Learned estimates of DFT results for real and hypothetical materials (not calculations)

ML-r2SCAN predicts that PtCa2GeC2 (Fmmm) has a real part of the dielectric function at 633 nm of 4.5.
ML-r2SCAN+rVV10 gives La6P5Se (C2/m) a real part of the dielectric function at 633 nm of 8.9.